* Pb(001)/SrF$_{2}$(111) stack: ML-r2SCAN+rVV10 (remark: this method failed a lab check) contact angle 115 degrees